These notes report only estimates from a machine-learned model of what the named methods would give, not calculations or measurements. Some random noise has been added.

The table lists the ML-predicted HSE06 binding energy (energy released when two neutral defects form a neutral pair) for a defect pair in rock-salt MgO with a vacant Mg site next to Sb at a site normally held by Mg as 5.5 eV.
Turning to Be on the Zn sublattice and substitutional Li on the In site side by side in crystalline InGaZnO4, with Ga and Zn ordered in rows, the ML-predicted HSE06 complex binding energy (sum of the two neutral formation energies minus that of the neutral pair) amounts to about 0.1 eV.
Result for Ba substituting for Sr next to Cl substituting for O in SrTiO3 (I4/mcm), ML-predicted HSE06 level, defect binding energy (pair and separate parts all uncharged, positive means bound): 0.7 eV.
Q: What is the ML-predicted HSE06 binding energy (energy released when two neutral defects form a neutral pair) for the 1NN complex of one Pd atom in place of a host Ce atom with Pd on the Ce sublattice in fluorite CeO2? A: 0.1 eV.
[ML-predicted HSE06] The binding energy (neutral pair relative to its separate neutral parts, positive if bound) for the nearest-neighbour configuration of the Pt_Ga substitutional defect and P at a site normally held by Ga in β-Ga2O3 is -0.25 eV.
Here the association energy (energy released on pairing, with all species neutral) for the nearest-neighbour pair of a single O vacancy and one vanadium atom in an interstitial position in quartz-type GeO2 is given by ML-predicted HSE06 as 2.22 eV.
For a system consisting of WS2 (P63/mmc) with the Hf_W substitutional defect sitting right next to an interstitial vanadium atom, the ML-predicted HSE06 neutral complex binding energy is 1.84 eV.
Note that the ML-predicted HSE06 defect binding energy (pair and separate parts all uncharged, positive means bound) for the first-neighbour pair formed by the H-on-O substitution and the P_O substitutional defect in CeO2 (Fm-3m) is 0.1 eV.
Modelling the 1NN complex of an extra O atom between lattice sites with the Si-on-Te substitution in zinc-blende CdTe with ML-predicted HSE06, one finds that the pair binding energy (neutral charge states, negative if unbound) is 2.3 eV.
Within ML-predicted HSE06, the defect binding energy (pair and separate parts all uncharged, positive means bound) for Ge on the Zn sublattice directly beside a single Sb atom replacing Te in zinc-blende ZnTe comes to about 2.4 eV.
At the ML-predicted HSE06 level, the neutral binding energy (referenced to the two isolated neutral defects, positive if pairing is favoured) for the defect formed when a vacant As site captures interstitial W in In0.5Ga0.5As, with In and Ga in alternate (001) planes (the real alloy is mostly random) is 2.0 eV.
With exchange and correlation described by ML-predicted HSE06, the binding energy (drop in energy from two distant neutral defects to one neutral pair) for the Se monovacancy and a single Ge atom replacing Zn in adjacent positions in the ZnSe (F-43m) lattice is 2.3 eV.
As for the first-neighbour pair formed by substitutional As on the O site and the Al interstitial in ZrO2 (remark: all defects neutral), the defect-defect binding energy with ML-predicted HSE06 comes out at 2.8 eV.
With exchange and correlation described by ML-predicted HSE06, the defect-pair binding energy for an interstitial Hf atom and a single Hf interstitial side by side in 3C-SiC (remark: all defects neutral) is about 3.1 eV.
Density functional theory with ML-predicted HSE06 puts the defect-pair binding energy for substitutional Co on the Zn site as a nearest neighbour of substitutional Bi on the Zn site in zinc-blende ZnS (remark: all defects neutral) at 2.1 eV.
The binding energy (neutral pair relative to its separate neutral parts, positive if bound) that ML-predicted HSE06 assigns to a defect pair in TiO2 (I41/amd) with Te substituting for O next to Sr occupying one Ti site is 2.0 eV.
Modelling the 1NN complex of Si at a site normally held by N with Au substituting for B in bulk hexagonal BN with ML-predicted HSE06, one finds that the neutral-pair binding energy (positive when the pair is more stable than its separate neutral parts) is 5.0 eV.
For the binding energy (cost of moving the two defects far apart, all species neutral) for substitutional H on the Sb site paired with substitutional Zr on the Ga site at nearest-neighbour distance in zinc-blende GaSb, the ML-predicted HSE06 value is 2.3 eV.
